| Compound | Method | Density [g/cm³] |
|---|---|---|
| non-crystalline Te0.4Ga0.36Se0.17S0.07 | an ML model of a learned potential | 4.86 |